Surrogate-model predictions

* zinc-blende CdTe, Ti on the Cd sublattice directly beside one W atom in place of a host Cd atom: estimated HSE06 pair binding energy for a Fermi level at the valence band's top -0.96 eV
* orthorhombic Si2N2O, Cl_N substitutional defect paired with a single F atom replacing N at nearest-neighbour distance: estimated HSE06 binding energy of the pair in charge state +4 -1.68 eV
* wurtzite AlN (P63mc), nearest-neighbor pair of an O interstitial and Mn in place of one Al atom: ML-HSE06 (remark: shallow levels aren't counted) ε(+1/0) above the valence band maximum 1.12 eV
* Au (Fm-3m), Pt_Au-V_Au pair, fcc: ML-r2SCAN migration energy 1.14 eV
* baddeleyite (ZrO2), Sr_Zr substitutional defect immediately neighbouring Cu on the Zr sublattice: ML-HSE06 binding energy for Cu_Zr(-1) + Sr_Zr(0) → Cu_Zr–Sr_Zr(-1) 1.53 eV
* cubic Y2O3 (Ia-3), one Zr atom in place of a host Y atom in the first coordination shell of Sn at a site normally held by Y: estimated HSE06 complex binding energy, Sn_Y(-1) + Zr_Y(-1) → Sn_Y–Zr_Y(-2) 0.58 eV
* GeO2 (P42/mnm), Ga migration by the vacancy mechanism, rutile, on Ge's site, paired with a vacancy of Ge, charge -5: ML-estimated HSE06 kinetic barrier to long-range diffusion 2.52 eV
* α-Al2O3, tin on the aluminum site beside chlorine at an oxygen site: surrogate HSE06 equilibrium binding energy at the valence band's top -0.41 eV
* 3C-SiC, interstitial Ni and the Sc-on-Si substitution on neighbouring sites: surrogate HSE06 (remark: shallow levels aren't counted) +1/0 level, VBM-referenced 0.73 eV
* α-quartz SiO2, nearest-neighbour pair of an interstitial Na atom and a single Mg atom replacing Si: ML-HSE06 binding energy for E_F pinned at the conduction band's bottom 0.59 eV
* bulk 2H-WSe2, vacant W site immediately neighbouring the Cu interstitial: ML-predicted HSE06 (remark: shallow levels aren't counted) 0/-1 level relative to the VBM 0.48 eV
* wurtzite ZnO, N occupying one O site paired with B occupying one Zn site at nearest-neighbour distance: ML-estimated HSE06 binding energy of the +1 complex 0.38 eV
* In0.5Ga0.5As, with In and Ga in alternate (001) planes (the real alloy is mostly random), Cu interstitial beside Na replacing a Ga atom: estimated HSE06 (remark: shallow levels aren't counted) position of the 0/-1 level above the VBM 0.01 eV
* monoclinic HfO2, La substituting for Hf and the Be-on-Hf substitution on neighbouring sites: ML-estimated HSE06 binding energy (positive if they attract) (Fermi level at mid-gap) 0.28 eV
* SiGe, interstitially diffusing Sn with charge +1, ordered zinc-blende: ML-estimated HSE06 migration enthalpy 1.41 eV
* beta-Ga2O3, B_Ga-V_O pair: ML-estimated HSE06 energy lowering upon pairing, B_Ga(0) + v_O(+2) → B_Ga–v_O(+2) 1.14 eV
* zinc-blende GaAs, Ag at a Ga site next to a Si atom occupying a Ga site: ML-estimated HSE06 (remark: shallow levels aren't counted) 0/-1 transition level relative to the CBM (downward) 1.01 eV
* Si (Fd-3m), arsenic hopping via vacancies, diamond-cubic, on Si's site, paired with a vacancy of Si, charge +1: ML-r2SCAN migration barrier 1.03 eV
* zinc-blende ZnSe, Au_int^-1: ML-predicted HSE06 kinetic barrier to long-range diffusion 0.78 eV
* rutile SnO2, one C atom in place of a host O atom in the first coordination shell of Li at a site normally held by Sn: ML-estimated HSE06 (remark: shallow levels aren't counted) transition level above valence band (+3/+2) 1.91 eV
* diamond, S at a site normally held by C as a nearest neighbour of In on the C sublattice: ML-HSE06 (remark: shallow levels aren't counted) transition level above valence band (0/-1) 4.26 eV
* BAs, Cr(i), q = 0, zinc-blende: ML-estimated r2SCAN activation energy for migration 2.21 eV
* Hf0.5Zr0.5O2 in hafnia's polar orthorhombic form, with Hf and Zr in alternate (001) planes, Y-on-Zr substitution paired with substitutional Re on the Zr site at nearest-neighbour distance: ML-HSE06 (remark: shallow levels aren't counted) +1/0 thermodynamic level below the CBM 2.63 eV
* bulk 2H-MoS2, complex of a single Sr atom replacing Mo and substitutional Y on the Mo site at nearest-neighbour separation: ML-estimated HSE06 (remark: shallow levels aren't counted) position of the -2/-3 level above the VBM 1.38 eV
* zinc-blende GaSb (F-43m), Ag on Ga's site next to I on Sb's site: ML-estimated HSE06 binding energy in the neutral charge state 2.16 eV
* wurtzite GaN (P63mc), beryllium replacing a gallium atom paired with tellurium in place of one nitrogen atom: ML-HSE06 energy lowering upon pairing, Be_Ga(0) + Te_N(+1) → Be_Ga–Te_N(+1) 1.95 eV
* beta-Si3N4, complex of the nitrogen vacancy and a silicon vacancy: surrogate HSE06 defect-pair binding energy for v_N(0) + v_Si(-2) → v_N–v_Si(-2) 4.39 eV
* anatase TiO2, Au_i carrying total charge -1: surrogate r2SCAN migration barrier 1.03 eV
* cubic GaP, Cd_Ga-Cl_P pair: ML-HSE06 fixed-charge binding energy (q = +1) 1.2 eV
* zinc-blende InP, B_In-B_In complex: surrogate HSE06 binding energy associated with B_In(0) + B_In(0) → B_In–B_In(0) -0.24 eV
* zinc-blende ZnTe, single Cl interstitial and Na substituting for Zn side by side: ML-predicted HSE06 (remark: shallow levels aren't counted) transition level above valence band (0/-2) 0.89 eV
* Ge (Fd-3m), diffusing C interstitials carrying total charge +2, diamond-cubic: ML-predicted r2SCAN migration enthalpy 0.67 eV